Surrogate-model predictions

| Crystal | Symmetry | System | Functional | Result |
|---|---|---|---|---|
| AlN | P63mc | vanadium migration by the interstitial mechanism, wurtzite, charge +3 | ML-DFT-r2SCAN | migration barrier 2.1 eV |
| GeO2 | P42/mnm | N migration by the interstitial mechanism, rutile, charge +3 | ML-predicted r2SCAN | diffusion barrier 1.59 eV |
| SiC | - | Ru_int^+3, 3C | ML-estimated r2SCAN | migration barrier 2.74 eV |
| ZnTe | - | diffusing Cr interstitials [+1], zinc-blende | ML-r2SCAN | migration enthalpy 0.57 eV |
| Ir | Fm-3m | Ag hopping via vacancies, fcc, on Ir's site, paired with a vacancy of Ir | ML-r2SCAN | rate-limiting migration barrier 2.5 eV |
| monoclinic ZrO2 | - | interstitially diffusing Si with charge -2 | ML-estimated r2SCAN | migration enthalpy 1.97 eV |
| Al2O3 | C2/m | Cu migration by the vacancy mechanism, θ-phase, on Al's site, paired with a vacancy of Al, charge -4 | estimated r2SCAN | energy barrier for diffusion (excluding formation) 2.31 eV |
| In2O3 | - | -5 state of Na_In + V_In complex, bixbyite | ML-estimated HSE06 | energy barrier for diffusion (excluding formation) 1.87 eV |
| HfO2 | Pca21 | interstitial Cr atom in charge state +2, polar orthorhombic | ML-predicted r2SCAN | migration enthalpy 2.63 eV |
| BeO | - | interstitial N [+1], wurtzite | ML-HSE06 | kinetic barrier to long-range diffusion 2.31 eV |
| bixbyite Y2O3 | - | Na on Y moving with a neighbouring V_Y, q = -5 | surrogate r2SCAN | rate-limiting migration barrier 2.31 eV |
| MgO | Fm-3m | interstitial I diffusion, rock-salt, charge +1 | ML-estimated r2SCAN | activation energy for migration 1.67 eV |
| zinc-blende ZnS | - | Ge_Zn with a neighbouring V_Zn with charge -2 | ML-estimated HSE06 | migration barrier 1.67 eV |
| zinc-blende BAs | - | mobile interstitial Br carrying total charge -1 | ML-predicted HSE06 | kinetic barrier to long-range diffusion 1.54 eV |
| rock-salt TaC | - | vacancy-mediated Pd_Ta (V_Ta partner) | ML-estimated r2SCAN | migration barrier 4.16 eV |
| Si | - | Mn in interstitial configuration in the +2 charge state, diamond-cubic | surrogate r2SCAN | energy barrier for diffusion (excluding formation) 0.84 eV |
| YF3 | Pnma | +1 state of Cu_int, orthorhombic | estimated r2SCAN | rate-limiting migration barrier 1.1 eV |
| diamond | - | S atom at an interstitial site, q = +2 | ML-estimated r2SCAN | kinetic barrier to long-range diffusion 4 eV |
| InGaZnO4 | P2/m | migration of interstitial W, ordered crystalline, charge +1 | estimated r2SCAN | activation energy for migration 0.89 eV |
| zinc-blende ZnSe | - | W on the Zn site paired with a Zn vacancy in the -2 charge state | ML-HSE06 | rate-limiting migration barrier 1.8 eV |
| Cu2O | Pn-3m | +2 state of Fe on interstitial sites, cuprite | estimated HSE06 | migration barrier 0.56 eV |